A fitted model's guesses for known or invented materials (not simulated directly)

Calculations on Hf2ZnN in P4/mmm with ML-DFT (r2SCAN) yield an Im ε$_{inter}$ at ħω = 1.25 eV of 24.6.